Predictions of a model fitted to DFT for real and hypothetical materials (not calculations):

Q: What does ML-r2SCAN give for MgInAlS4 in I-4?
A: The ε∞ is 4.5.

Task: estimate the ML-r2SCAN+rVV10 result for Ra2O(OH)2 in P-3m1.
Answer: average electron effective mass 0.4 m0

Q: What does ML-r2SCAN give for the B–Pd antisite pair in La6Ti6GeB4Pd26 in P-62m (charge: 0)?
A: The formation energy of a pair of neighbouring anti-site defects is 1.8 eV.

Task: estimate the ML-r2SCAN result for CaPdAg3 in P21/m.
Answer: electron-phonon resistivity at 300 K 8 μΩ-cm

Q: What does ML-r2SCAN give for ScZr2NiCu2Pd3 in Amm2?
A: The Drude plasma frequency is 3.4 eV.

Q: What does ML-r2SCAN give for a V5Si3 contact to diamond(100)?
A: The interfacial energy is 4.2 J m⁻².

Q: What does ML-r2SCAN give for the (100) face of Np3SiSe2 in Cmmm?
A: The work function is 3.3 eV.

Q: What does ML-r2SCAN+rVV10 with HSE06 band edges give for the TiRe(110)/NaInS2(10-14) contact (remark: this method failed a lab check)?
A: The barrier height ΦBn is 0.1 eV.

Task: estimate the ML-r2SCAN result for the (331) face of RuFe5 in Cmmm.
Answer: work function 4.1 eV

Task: estimate the ML-r2SCAN result for amorphous silicon magnesium yttrium oxynitride (Si0.53Mg0.33Y0.14O1.124N0.317) (remark: a learned potential made the glass).
Answer: formation energy -2.6 eV/atom

Task: estimate the ML-r2SCAN+rVV10 with HSE06 band edges result for the ThNi2(10-11)/BaH2(100) contact (remark: this method failed a lab check).
Answer: barrier height ΦBn 1.1 eV

Task: estimate the ML-r2SCAN+rVV10 with HSE06 band edges result for AlInAs2(100) [zincblende (110)] on Ba3P4(100).
Answer: VBO (AlInAs2 − Ba3P4) -0.2 eV